Calculated results with some random noise added

Q: What does approximate HSE06 give for a tin atom occupying a hafnium site beside tin at a hafnium site in monoclinic HfO2 [P21/c]?
A: The binding energy (positive if they attract) (Sn_Hf(-2) + Sn_Hf(0) → Sn_Hf–Sn_Hf(-2)) is 0.11 eV.

Task: estimate the approximate HSE06 result for the C vacancy in the first coordination shell of Cl on the C sublattice in 4H-SiC (remark: Cl_C–v_C(+4) may not be converged).
Answer: energy gain upon Cl_C(+3) + v_C(+1) → Cl_C–v_C(+4) -0.07 eV

Q: What does approximate HSE06 give for a complex of the Li-on-Al substitution and the C-on-N substitution at nearest-neighbour separation in wurtzite AlN (remark: C_N–Li_Al can rearrange into a lower defect)?
A: The binding energy (positive if they attract) (C_N(-1) + Li_Al(-2) → C_N–Li_Al(-3)) is -1.5 eV.

Q: What does approximate HSE06 give for one Se atom in place of a host Si atom paired with Ge on the Si sublattice at nearest-neighbour distance in diamond cubic Si [Fd-3m]?
A: The binding energy (positive if they attract) (Ge_Si(0) + Se_Si(+2) → Ge_Si–Se_Si(+2)) is 0.13 eV.